Estimates, from a fitted model

As discussed, the ML-estimated highest phonon frequency ω_max of SnSe₃ is 262 cm-1.